This document contains no calculations or measurements, only machine-learned estimates of what each named method would give. Some random noise has been added.

The estimated HSE06 result for the binding energy (energy released when two neutral defects form a neutral pair) of a complex of one Cu atom adsorbed on the sheet and an extra Co atom on the monolayer at nearest-neighbour separation in monolayer MoTe2 is 0.63 eV.
Applied to the defect in Si (Fd-3m) made by adding the B interstitial to a single Te3V defect (remark: all defects neutral), estimated HSE06 gives the interstitial-to-cluster binding energy as 1.85 eV.
We consider rutile-type GeO2(110) covered first with Mg at 4.2 atoms per nm² and then with Cr(110) (remark: not checked against measurements), for which the estimated r2SCAN film-substrate work of separation (including relaxation, with the impurity remaining on the surface where it is more stable) is 1.5 J/m2.
Note on the 1NN complex of Zn substituting for Ga with interstitial Ru in GaP: pair stabilization energy (energy saved by combining two neutral defects into a neutral complex) with estimated HSE06 is 2.1 eV.
